formula & symmetry & case & theory & remark & result \\
\hline
Mo$_2$VPO$_{11}$ & P$\bar{1}$ & - & ML-r²SCAN & - & estimated band-gap energy 2.00 eV \\
amorphous As58Ge15Se27 & - & - & ML-r2SCAN+rVV10 & a learned potential made the glass & Young's modulus of elasticity 25.1 GPa \\
YAl$_7$N$_8$ & Cm & point defect $\mathrm{V_{Y}}^{0}$, under yttrium-rich conditions & ML-r²SCAN & - & formation enthalpy 8.33 eV \\
spinel ZnAl$_2$S$_4$(111) grown on tetragonal CdZnTe$_2$(100) [zincblende (110)] & - & - & ML-r2SCAN+rVV10 with HSE06 band edges & - & VBO (film relative to the substrate) -1.18 eV \\
SnCoSr$_4$Br$_2$N$_4$ & P1 & - & ML-r²SCAN & - & CBM effective mass 3.1 mₑ \\
PoTeSe & P-3m1 & temperature: 300 & ML-r²SCAN & - & isotopically pure average lattice thermal conductivity at 300 K (r2SCAN, BTE) 2.13 W/(m·K) \\
TaTiLaO$_6$ & Pna2$_1$ & - & ML-r²SCAN & - & hole effective mass m$_p$* 4.1 mₑ \\
tetragonal GeO$_2$(100)/SiC(110) (F$\bar{4}$3m) stack & - & - & ML-r2SCAN+rVV10 & this method failed a lab check & work per unit area to separate the interface into two free surfaces 2.66 J m⁻² \\
amorphous Si49Y43Mg8 oxynitride with 22% N & - & - & ML-HSE & a learned potential made the glass & estimated band gap including tail states 4.54 eV \\
Au$_2$SrS$_4$(001) & I4$_1$/a & - & ML-r²SCAN & - & valence band maximum below the vacuum level 5.53 eV \\
double-layer MoSeO$_3$ & - & - & ML-r2SCAN+rVV10 & this method failed a lab check & energy per unit area required to separate the layers 0.415 J m⁻² \\
double-layer HfSeS$_4$ & - & - & ML-r2SCAN+rVV10 & this method failed a lab check & energy per unit area required to separate the layers 0.264 J m⁻² \\
CoErC(201) & P4$_2$/mmc & - & ML-r²SCAN & - & work function 3.40 eV \\
Sn$_6$Cu$_{47}$Pd(0001) & P$\bar{6}$ & - & an ML model of the study of adsorption in HSE06+D4 (starting from r2SCAN's structures) & - & energy of adsorption of hydrogen from D4-corrected HSE06 -0.37 eV \\
MgSc3Al5Ru4Rh3 & F-43m & - & ML-PBEsol + SOC & - & ρ(300 K) 20.6 μΩ-cm \\
Sn$_2$AgYSe$_4$ & P2/m & - & ML-r2SCAN+rVV10 & - & formation energy -0.89 eV atom⁻¹ \\